Surrogate-model predictions

* zinc-blende CdTe (F-43m), Cl-on-Te substitution as a nearest neighbour of Zr at a site normally held by Cd: surrogate HSE06 (remark: shallow levels aren't counted) energy of the +3/+1 transition above the valence band top 0.92 eV